Estimated by a model fitted to DFT

formula & symmetry & system & theory & result \\
\hline
ceria (CeO2) & - & complex of a Ti atom occupying a Ce site and substitutional Zn on the Ce sublattice & ML-predicted HSE06 & neutral binding energy 0.74 eV \\
monoclinic HfO2 & P21/c & B at a Hf site next to W on the Hf site & surrogate HSE06 & binding energy evaluated at the host's own trapped hole's level 0.04 eV \\
wurtzite ZnO & P63mc & Cu_i interstitial beside an Ag_Zn substitution & ML-predicted HSE06 & binding energy (positive if they attract) (Ag_Zn(0) + Cu_i(+1) → Ag_Zn–Cu_i(+1)) 1.21 eV \\
α-Al2O3 & - & substitutional Be on the Al site with a single B atom replacing Al as its nearest neighbour & ML-predicted HSE06 & fixed-charge binding energy (q = +1) 0.82 eV \\
crystalline InGaZnO4, with Ga and Zn ordered in rows & - & complex of one Li atom in place of a host Zn atom and the P-on-In substitution at nearest-neighbour separation & ML-predicted HSE06 & binding energy (positive if they attract) (Li_Zn(-1) + P_In(+2) → Li_Zn–P_In(+1)) 0.83 eV \\
alpha-Ge & - & C on the Ge sublattice immediately neighbouring H occupying one Ge site & ML-estimated HSE06 & neutral-state association energy -0.35 eV \\
rhombohedral LaAlO3 & - & substitutional As on the Al site immediately neighbouring C at a site normally held by La & estimated HSE06 & fixed-charge binding energy for As_Al(+2) + C_La(+2) → As_Al–C_La(+4) 0.22 eV \\
hexagonal La2O3 & - & Hf on La's site next to I on O's site & ML-predicted HSE06 & binding energy (attraction positive) for Hf_La(+1) + I_O(+7) → Hf_La–I_O(+8) 0.22 eV \\
β-Si3N4 & - & nearest-neighbour configuration of Hf on the Si sublattice and P on the Si sublattice & estimated HSE06 & energy gain upon Hf_Si(0) + P_Si(-1) → Hf_Si–P_Si(-1) 1.05 eV \\
4H-SiC & P63mc & gallium atom occupying a carbon site beside substitutional carbon on the silicon sublattice & surrogate HSE06 & fixed-charge binding energy for C_Si(0) + Ga_C(0) → C_Si–Ga_C(0) 1.89 eV \\
bixbyite Y2O3 & - & complex of fluorine substituting for oxygen and phosphorus substituting for oxygen & ML-HSE06 & defect-pair binding energy for F_O(+1) + P_O(+3) → F_O–P_O(+4) -0.44 eV \\
diamond cubic Si & - & interstitial Co atom directly beside the Cu_i defect & surrogate HSE06 & binding energy with the Fermi level at the conduction band's bottom 0.64 eV \\
α-quartz SiO2 & P3221 & substitutional P on the Si site and the H_i defect on neighbouring sites & ML-HSE06 & binding energy (attraction positive) for P_Si(+1) + H_i(-1) → P_Si–H_i(0) 2.45 eV \\
BN & F-43m & Cl on the N site paired with a C atom at an interstitial site & ML-HSE06 & binding energy (positive if they attract) (Cl_N(+2) + C_i(0) → Cl_N–C_i(+2)) 0.36 eV \\
wurtzite AlN & - & Fe occupying one Al site immediately neighbouring one Si atom in place of a host N atom & ML-predicted HSE06 & fixed-charge binding energy (q = +3) 1.73 eV \\
bromellite (BeO) & - & 1NN complex of Se substituting for O with Se at a site normally held by O & estimated HSE06 & binding energy of the +1 complex 0.78 eV \\
HfSiO4 & I41/amd & interstitial Be immediately neighbouring S at a site normally held by O & ML-predicted HSE06 & defect-pair binding energy for S_O(+2) + Be_i(+2) → S_O–Be_i(+4) -1.06 eV \\
tetragonal rutile SnO2 & - & P_O-N_i pair & ML-predicted HSE06 & energy lowering upon pairing, P_O(+1) + N_i(+1) → P_O–N_i(+2) 1.86 eV \\
cubic In2O3 & - & Cl_O-N_O complex & estimated HSE06 & pair binding energy (Cl_O(+1) + N_O(-1) → Cl_O–N_O(0)) 0.59 eV \\
cubic Sc2O3 & Ia-3 & B on Sc's site next to Sn on Sc's site & ML-estimated HSE06 & pair binding energy for a Fermi level at the conduction band's bottom 0.4 eV \\
C & Fd-3m & 1NN complex of an interstitial C atom with substitutional O on the C site & surrogate HSE06 & binding energy (positive if they attract) (O_C(+1) + C_i(0) → O_C–C_i(+1)) 4.61 eV \\
β-Ga2O3 & C2/m & Be at an interstitial site directly beside one H atom in an interstitial position & surrogate HSE06 & binding energy with pair and constituents neutral 0.45 eV \\
zinc-blende InP & - & complex of the Be-on-In substitution and one Li atom in place of a host In atom at nearest-neighbour separation & estimated HSE06 & binding energy for Be_In(-1) + Li_In(-2) → Be_In–Li_In(-3) -0.59 eV \\
baddeleyite (ZrO2) & - & first-neighbour pair formed by the O interstitial and substitutional Ca on the Zr site & ML-HSE06 & binding energy (positive if they attract) (Ca_Zr(-2) + O_i(-2) → Ca_Zr–O_i(-4)) -0.32 eV \\